compound	case	method	enthalpy of dissolution of the solute from its elemental form [eV]
Nb	single titanium impurity atom	ML-r2SCAN	0.20